{"formula": "Y3Al9P4O12", "sg": "Pmmn", "case": "P on O's site", "xc": "ML-r²SCAN with HSE06 band edges", "remark": "further charges may be stable", "transition level above valence band (0/-1) [eV]": 1.10}
{"formula": "Cd4Se3S", "sg": "#9", "case": "vanadium-for-Se substitution", "xc": "ML-DD-RSH-CAM", "remark": "further charges may be stable", "transition level above valence band (0/-1) [eV]": 1.91}
{"formula": "tin monosulfide", "sg": "#62", "case": "Al_Sn", "xc": "ML-r²SCAN+rVV10 with HSE06 band edges", "remark": "further charges may be stable", "transition level above valence band (0/-1) [eV]": 0.81}
{"formula": "CeTh3MnZn3O12", "sg": "#62", "case": "N_O", "xc": "ML-r²SCAN with HSE06 band edges", "remark": "further charges may be stable", "transition level above valence band (0/-1) [eV]": 0.70}